ML estimates for possibly hypothetical materials (not simulated directly):

crystal & theory & remark & effective gate work function φ$_{m}$,eff [eV] \\
\hline
Bi$_{3}$Sr/amorphous HfO$_{2}$ stack & ML-DFT-r2SCAN & a learned potential made the glass; this method failed a lab check & 3.55 \\
crystalline W3TaC4 on amorphous HfO2 & ML-DFT-r2SCAN & a learned potential made the glass; this method failed a lab check & 4.09 \\
Pd$_{3}$Ti/amorphous HfSiO$_{4}$ stack & ML-DFT-r2SCAN & a learned potential made the glass; this method failed a lab check & 4.51 \\
largely disordered BeW/amorphous HfO$_{2}$ stack & ML-DFT-r2SCAN & a learned potential made the glass; this method failed a lab check & 3.88 \\
CdRe/amorphous Al$_{2}$O$_{3}$ stack & ML-DFT-r2SCAN & a learned potential made the glass; this method failed a lab check & 3.90 \\
Tl3In on amorphous SiO2 & ML-DFT-r2SCAN & a learned potential made the glass; this method failed a lab check & 3.73 \\
Nb3Ir on amorphous HfO2 & ML-DFT-r2SCAN & a learned potential made the glass; this method failed a lab check & 3.78 \\
crystalline WZnC2 on amorphous ZrO2 & ML-DFT-r2SCAN & a learned potential made the glass; this method failed a lab check & 4.36 \\
crystalline TaBiC$_{2}$/amorphous Al$_{2}$O$_{3}$ stack & ML-DFT-r2SCAN & a learned potential made the glass; this method failed a lab check & 4.30 \\
MoY/amorphous HfO$_{2}$ stack & ML-DFT-r2SCAN & a learned potential made the glass; this method failed a lab check & 3.29 \\
LaTc/amorphous SiO$_{2}$ stack & ML-DFT-r2SCAN & a learned potential made the glass; this method failed a lab check & 3.03 \\
Ru$_{3}$Mo/amorphous ZrO$_{2}$ stack & ML-DFT-r2SCAN & a learned potential made the glass; this method failed a lab check & 4.36 \\
Y$_{3}$Mo/amorphous HfSiO$_{4}$ stack & ML-DFT-r2SCAN & a learned potential made the glass; this method failed a lab check & 3.70 \\
crystalline Ta3Pb on amorphous HfO2 & ML-DFT-r2SCAN & a learned potential made the glass; this method failed a lab check & 3.80 \\
crystalline W$_{3}$YC$_{4}$/amorphous HfO$_{2}$ stack & ML-DFT-r2SCAN & a learned potential made the glass; this method failed a lab check & 3.92 \\
Tl3Rh on amorphous Al2O3 & ML-DFT-r2SCAN & a learned potential made the glass; this method failed a lab check & 3.80 \\
crystalline Zr$_{3}$NbN$_{4}$/amorphous ZrO$_{2}$ stack & ML-DFT-r2SCAN & a learned potential made the glass; this method failed a lab check & 3.48 \\
crystalline AuCr/amorphous Al$_{2}$O$_{3}$ stack, interfacial oxygen 4.5 nm⁻² & ML-DFT-r2SCAN & a learned potential made the glass; this method failed a lab check & 5.39 \\
crystalline W$_{3}$Ta/amorphous HfO$_{2}$ stack & ML-DFT-r2SCAN & a learned potential made the glass; this method failed a lab check & 3.87 \\
V3Re on amorphous Al2O3 & ML-DFT-r2SCAN & a learned potential made the glass; this method failed a lab check & 3.93 \\
Ti$_{3}$Mo/amorphous SiO$_{2}$ stack & ML-DFT-r2SCAN & a learned potential made the glass; this method failed a lab check & 3.76 \\
largely disordered Zr$_{3}$Os/amorphous Al$_{2}$O$_{3}$ stack & ML-DFT-r2SCAN & a learned potential made the glass; this method failed a lab check & 3.62 \\
Mg on amorphous Al2O3 with 4.5 O/nm² between them & ML-DFT-r2SCAN & a learned potential made the glass; this method failed a lab check & 3.17 \\
TaSi/amorphous SiO$_{2}$ stack & ML-DFT-r2SCAN & a learned potential made the glass; this method failed a lab check & 4.29 \\